These calculated values have been blurred a little, so none is exact.

Result for interstitial Hf diffusion in orthorhombic yttrium fluoride (Pnma, net charge +4) (remark: The lowest form's or the saddle's largest moves, in the smaller cell and then in HSE06, add up to over 0.8 Å, so HSE06's value is less sure), approximate DFT-HSE06 level, migration energy along [0 1 0]: 1.6 eV.
For the energy barrier for three-dimensional migration of interstitial Na diffusion in zinc telluride (singly positive), approximate DFT-r2SCAN yields about 0.67 eV.
Within the approximate DFT-r2SCAN approximation, the migration energy in the (0 0 1) plane for interstitial In diffusion in aluminum nitride (triply positive) (remark: r2SCAN's barrier changed by +0.38 eV from the smaller supercell to the larger, so it may not be converged in the cell's size; In r2SCAN a form with the displaced host atom further from the guest, or the host further rearranged, lies up to 0.3 eV below the lowest compact form) takes the value 1.98 eV.
Method: approximate DFT-HSE06; property: energy barrier for three-dimensional migration; structure: interstitial Si diffusion in indium phosphide (doubly positive); value: about 1.19 eV.
With exchange and correlation described by approximate DFT-r2SCAN, the migration energy along [0 0 1] for Ru migration by the interstitial mechanism in HfO2 (Pca21, polar orthorhombic, charge +2) is about 3.4 eV.
According to approximate DFT-HSE06, the energy barrier for three-dimensional migration for Mo migration by the interstitial mechanism in Si (Fd-3m, diamond-cubic, charge 0) (remark: At the highest saddle the closed shell isn't the lowest electronic state; If the spin changes on the way, to 2 unpaired electrons, the barrier in r2SCAN could be as low as 2.26 eV; If the spin changes on the way, to 2 unpaired electrons, the barrier in HSE06 could be as low as 2.20 eV; If the spin changes on the way, to 4 unpaired electrons, the barrier in r2SCAN in the smaller cell could be as low as 2.32 eV) equals about 3.0 eV.
Approximate DFT-r2SCAN puts the migration energy in the (0 0 1) plane for Vac_{Al}-mediated Si_{Al} diffusion in aluminum nitride (doubly negative) at about 2.92 eV.
Next is interstitial F diffusion in ordered ferroelectric Hf₀.₅Zr₀.₅O₂ (Pc, singly negative), where approximate DFT-HSE06 puts the migration energy along [0 0 1] at 1.48 eV.
Density functional theory with approximate DFT-r2SCAN puts the migration energy along [0 0 1] for interstitial Li diffusion in rutile tin dioxide (P4₂/mnm, singly positive) at about 0.01 eV.
As for interstitial Zr diffusion in zinc oxide (net charge +4) (remark: In r2SCAN another form that isn't compact lies up to 0.4 eV below the one that the barrier counts from), the migration energy in the (0 0 1) plane with approximate DFT-HSE06 comes out at 1.53 eV.
For reference, the approximate DFT-r2SCAN energy barrier for three-dimensional migration for interstitial B diffusion in zincblende zinc sulfide (F-43m, triply positive) is 1.09 eV.
For interstitial S diffusion in wurtzite beryllium oxide (P6₃mc, doubly positive), approximate DFT-r2SCAN gives the migration energy along [1 1 0] as 0.47 eV.
We consider W migration by the interstitial mechanism in ZnS (F-43m, zinc-blende, charge 0) (remark: The program warned of excitonic_instability at the lowest form or on the highest hop, so an electronic state may not be the lowest; At the highest saddle the closed shell isn't the lowest electronic state; If the spin changes on the way, to 4 unpaired electrons, the barrier in r2SCAN could be as low as 0.61 eV; If the spin changes on the way, to 4 unpaired electrons, the barrier in HSE06 could be as low as 0.64 eV; If the spin changes on the way, to 2 unpaired electrons, the barrier in r2SCAN in the smaller cell could be as low as 0.98 eV), for which the approximate DFT-r2SCAN energy barrier for three-dimensional migration is 1.47 eV.
With exchange and correlation described by approximate DFT-HSE06, the energy barrier for three-dimensional migration for interstitial K diffusion in magnesium oxide (singly positive) (remark: The lowest form's or the saddle's largest moves, in the smaller cell and then in HSE06, add up to over 0.8 Å, so HSE06's value is less sure) is 1.2 eV.
For He migration by the interstitial mechanism in CdTe (F-43m, zinc-blende, charge 0), approximate DFT-HSE06 gives the energy barrier for three-dimensional migration as about 0.4 eV.
Here the migration energy in the (0 0 1) plane for Mo migration by the interstitial mechanism in WS2 (P63/mmc, bulk 2H, charge +1, unpaired electrons: 5) (remark: r2SCAN's barrier changed by -0.10 eV from the smaller supercell to the larger, so it may not be converged in the cell's size) is given by approximate DFT-r2SCAN as 0.32 eV.
According to approximate DFT-HSE06, the energy barrier for three-dimensional migration for interstitial B diffusion in garnet YAG (Ia-3d, triply positive) equals 1.5 eV.
We report the approximate DFT-r2SCAN energy barrier for three-dimensional migration for interstitial Ni diffusion in garnet YAG (Ia-3d, doubly positive, unpaired electrons: 2) as 1.23 eV.
